Values estimated by a neural network for possibly hypothetical materials

| Crystal | Space group | Case | Theory | Ionisation energy [eV] |
|---|---|---|---|---|
| (101) CsCoRuF6 surface | P-1 | from the bulk band edges | ML-HSE06 | 5.73 |